compound & method & remark & hole barrier from the first layer into the second [eV] \\
\hline
In$_{0.75}$Al$_{0.25}$As–InAs$_{0.9375}$Sb$_{0.0625}$ heterointerface (substrate: InAs$_{0.625}$P$_{0.375}$(001)) & ML-HSE06 with spin–orbit coupling & this method failed a lab check & -0.25 \\